Surrogate-model predictions

ML-predicted r2SCAN+rVV10 run on Nb(110) on MgTiO3(0001) (ilmenite structure) (remark: this method failed a lab check: a work of adhesion's change between two substrates) finished: work of separation = 1.7 J/m²